ML estimates for materials that may not exist (not first-principles results):

Calculations on tetragonal K$_{2}$Al$_{4}$CrMo$_{2}$O$_{16}$ [No. 141] with ML-DFT-r2SCAN yield a modulus of rigidity (G) of 34.3 GPa.
Calculations on orthorhombic Al$_{2}$TeO$_{6}$ [No. 62] with ML-DFT-r2SCAN yield a modulus of rigidity (G) of 117 GPa.
With ML-DFT-r2SCAN, we obtain for Li10GeSb3 [Pmm2] a modulus of rigidity (G) of 27.1 GPa.
Calculations on Ba2GaAl3 [P6222] with ML-DFT (LDA) yield a modulus of rigidity (G) of 27.4 GPa.
Calculations on orthorhombic Pr$_{5}$Fe$_{3}$Sb$_{5}$Rh$_{2}$ [No. 61] with ML-r2SCAN+rVV10 yield a modulus of rigidity (G) of 41.7 GPa.
Calculations on MgNi9O10 [P-1] with ML-r2SCAN+U yield a modulus of rigidity (G) of 111 GPa.
With ML-r2SCAN+rVV10, we obtain for monoclinic C$_{14}$H$_{10}$ [No. 4] a modulus of rigidity (G) of 5.1 GPa.
With ML-DFT-r2SCAN, we obtain for tetragonal CdGa$_{2}$SiP$_{4}$ [No. 121] a modulus of rigidity (G) of 49 GPa.
With ML-r2SCAN+U, we obtain for rhombohedral Lu$_{3}$BiSi$_{4}$O$_{14}$ [No. 166] a modulus of rigidity (G) of 132 GPa.
Calculations on triclinic Ti$_{6}$TaV$_{3}$O$_{22}$ [No. 1] with ML-r2SCAN+U yield a modulus of rigidity (G) of 64 GPa.
Calculations on trigonal LaAl$_{2}$Si$_{2}$ [No. 164] with ML-r2SCAN+rVV10 yield a modulus of rigidity (G) of 44.6 GPa.
With ML-DFT-r2SCAN, we obtain for tetragonal Y$_{4}$Ni$_{4}$N [No. 139] a modulus of rigidity (G) of 38.5 GPa.
Calculations on monoclinic Cr$_{2}$Rh$_{9}$Pt [No. 11] with ML-DFT-r2SCAN yield a modulus of rigidity (G) of 137 GPa.
With ML-DFT-r2SCAN, we obtain for orthorhombic Zr$_{3}$Mn$_{4}$Si$_{4}$ [No. 71] a modulus of rigidity (G) of 94 GPa.
With ML-r2SCAN+rVV10, we obtain for trigonal Hg(OH)$_{2}$ [No. 164] a modulus of rigidity (G) of 14.7 GPa.
Calculations on orthorhombic Mn$_{3}$CeO$_{4}$ [No. 65] with ML-DFT-r2SCAN yield a modulus of rigidity (G) of 55 GPa.